Surrogate-model predictions

formula; symmetry; case; method; remark; result
monoclinic zirconia; -; fluorine-tungsten pair (F_{O}–W_{Zr}); ML-predicted HSE06; shallow levels aren't counted; (+1/+2) level's depth below the conduction band minimum 1.93 eV
beta-silicon carbide; -; vanadium substituting for silicon paired with chlorine at an interstitial site; ML-predicted HSE06; -; association energy ((vanadium_{Si}–Cl_{i})^{•} formed from vanadium_{Si}^{×} + Cl_{i}^{•}, positive = bound) 1.11 eV
ordered Hf0.5Zr0.5O2; Pc, No. 7; tellurium-vacancy pair (Te_{O}–Va_{Zr}), an ordered alloy; surrogate HSE06; -; association energy ((Te_{O}–Va_{Zr})^{••} formed from Te_{O}^{••} + Va_{Zr}^{×}, positive = bound) 6.56 eV
ferroelectric orthorhombic hafnium oxide; -; carbon-rhenium pair (C_{O}–Re_{Hf}); ML-estimated HSE06; -; association energy (neutral pair from neutral constituents, positive = bound) 2.92 eV
tetragonal SrTiO3; I4/mcm; Si on Ti's site next to interstitial N; estimated HSE06; shallow levels aren't counted; (0/+1) level relative to the valence band maximum 1.94 eV
rutile SnO2; P42/mnm; Li on Sn's site next to Sb on Sn's site; surrogate HSE06; shallow levels aren't counted; (-1/0) level relative to the valence band maximum 0.98 eV
silicon-I; -; carbon-manganese pair (C_{Si}–Mn_{i}); ML-predicted HSE06; shallow levels aren't counted; (0/+1) level relative to the valence band maximum 0.84 eV
molybdenite (molybdenum disulfide); P63/mmc, No. 194; germanium-titanium pair (Ge_{Mo}–Ti_{Mo}); ML-estimated HSE06; -; association energy ((Ge_{Mo}–Ti_{Mo})^{×} formed from Ge_{Mo}^{×} + Ti_{Mo}^{×}, positive = bound) 0.06 eV